Values estimated by a neural network (not first-principles results).

[ML-r²SCAN and HSE06] Cu3(NbO4)2 (P21/c): electronic contribution to the dielectric constant = 4.80
[ML-r²SCAN0] Ga2 O12 Pu3 (Pbcn, orthorhombic): electronic contribution to the dielectric constant = 4.32
[ML-r2SCAN meta-GGA] As1 Ba1 (P6̄2m, hexagonal): electronic contribution to the dielectric constant = 7.40
[ML-r²SCAN and r²SCAN+rVV10] S3 Se2 Sr6 Te1 (C2/m, monoclinic): electronic contribution to the dielectric constant = 4.69
[ML-r2SCAN meta-GGA] ScSb3O9 (C2/c): electronic contribution to the dielectric constant = 4.07
[ML-HSE06 hybrid DFT] O4 P1 Sr1 Tl1 (Pnma, orthorhombic): electronic contribution to the dielectric constant = 3.28
[ML-HSE06 hybrid DFT] Ag1 F7 Sr2 (P2₁, monoclinic): electronic contribution to the dielectric constant = 2.64
[ML-HSE06 hybrid DFT] Ba2 S6 Ti1 Zr1 (Pc, monoclinic): electronic contribution to the dielectric constant = 8.6
[ML-HSE06 hybrid DFT] Ba6 In1 O18 Sc2 Ta3 (Pcca, orthorhombic): electronic contribution to the dielectric constant = 4.23
[ML-r2SCAN meta-GGA] Be4 N9 Nd1 Si3 Th1 (Cmcm, orthorhombic): electronic contribution to the dielectric constant = 5.61
[ML-r²SCAN+U and HSE06] CdCoP2O7 (P1): electronic contribution to the dielectric constant = 2.97
[ML-r²SCAN+U and HSE06] Si7B5C7 (Cm): electronic contribution to the dielectric constant = 6.79
[ML-r2SCAN meta-GGA] O9 Sr3 Tl4 (R32, rhombohedral): electronic contribution to the dielectric constant = 5.50
[ML-HSE06 hybrid DFT] C2 K1 N3 (P4̄m2, tetragonal): electronic contribution to the dielectric constant = 2.36
[ML-HSE06 hybrid DFT] As2 Ca1 Ge1 O8 (C2/c, monoclinic): electronic contribution to the dielectric constant = 3.11
[ML-r2SCAN meta-GGA] Ca1 Sr2 Te3 (Immm, orthorhombic): electronic contribution to the dielectric constant from r2SCAN = 5.49